Machine-learning estimates, not calculations

Q: What does ML-predicted r2SCAN+rVV10 give for the rhombohedral RbNdSe2 (10-14)/zircon-type HfSiO4 (101) interface?
A: The ideal work of separation (W_sep) is 1.07 J m⁻².

Task: estimate the ML-predicted r2SCAN+rVV10 result for Fd-3m Si(100) on Fm-3m HoN(100).
Answer: ideal work of separation (W_sep) 1.69 J m⁻²

Q: What does ML-predicted r2SCAN+rVV10 give for the body-centered cubic V (100)/cubic BaNbO3 (100) interface?
A: The ideal work of separation (W_sep) is 4.21 J m⁻².

Task: estimate the ML-predicted r2SCAN+rVV10 result for the body-centered cubic K (110)/orthorhombic CdP2 (110) interface (remark: this method failed a lab check: work of separation).
Answer: ideal work of separation (W_sep) 0.9 J m⁻²

Task: estimate the ML-predicted r2SCAN+rVV10 result for P63/mmc MoSe2(0001) on R-3m KYS2(10-14).
Answer: ideal work of separation (W_sep) 0.32 J m⁻²

Q: What does ML-predicted r2SCAN+rVV10 give for the cubic LaPt2 (100)/cubic PbSe (100) interface (remark: this method failed a lab check: work of separation)?
A: The ideal work of separation (W_sep) is 1.42 J m⁻².

Task: estimate the ML-predicted r2SCAN+rVV10 result for the orthorhombic NbB (001)/cubic MgPd (110) interface.
Answer: ideal work of separation (W_sep) 3.12 J m⁻²

Q: What does ML-predicted r2SCAN+rVV10 give for the face-centered cubic Pt (100)/zircon-type CaCrO4 (101) interface (remark: this method failed a lab check: work of separation)?
A: The ideal work of separation (W_sep) is 0.82 J m⁻².

Q: What does ML-predicted r2SCAN+rVV10 give for Fm-3m Pt(111) on Pm-3n Mo3Ge(110)?
A: The ideal work of separation (W_sep) is 5.47 J m⁻².

Task: estimate the ML-predicted r2SCAN+rVV10 result for the CsCl-type YbPd (110)/tetragonal BaS3 (001) interface (remark: this method failed a lab check: work of separation).
Answer: ideal work of separation (W_sep) 2.56 J m⁻²

Task: estimate the ML-predicted r2SCAN+rVV10 result for the hexagonal GaS (0001)/rhombohedral RbLaO2 (0001) interface.
Answer: ideal work of separation (W_sep) 0.21 J m⁻²

Task: estimate the ML-predicted r2SCAN+rVV10 result for the cubic SrO (100)/NaCl-type NaH (100) interface.
Answer: ideal work of separation (W_sep) 0.38 J m⁻²

Task: estimate the ML-predicted r2SCAN+rVV10 result for LiYF4 (112) with a Li (110) overlayer (remark: this method failed a lab check: a work of adhesion's change between two substrates).
Answer: separation work 0.77 J m⁻²

Q: What does ML-predicted r2SCAN+rVV10 give for ZrSi (210) with a CuPd (110) overlayer (remark: this method has passed no lab check, and failed one on pairs that react)?
A: The separation work is 3.44 J m⁻².

Task: estimate the ML-predicted r2SCAN+rVV10 result for the cubic ZnTe (100)/rhombohedral KPrS2 (10-14) interface.
Answer: ideal work of separation (W_sep) 0.61 J m⁻²

Task: estimate the ML-predicted r2SCAN+rVV10 result for the hexagonal VB2 (10-11)/orthorhombic Sr2Nb2O7 (010) interface (remark: this method failed a lab check: work of separation).
Answer: ideal work of separation (W_sep) 0.66 J m⁻²